Learned estimates of DFT results for possibly hypothetical materials:

compound; space group; theory; low-frequency dielectric constant
BaFe2OTe2; Pmmn, no. 59; ML-r2SCAN and HSE06; 14.7
NaCrWSeS3; P-3, no. 147; ML-r2SCAN and r2SCAN+rVV10; 13.0
Sr2H2O; Ibam, no. 72; ML-HSEsol; 10.0
AlCd2Co6Te8S; P-43m, no. 215; ML-HSEsol; 10.5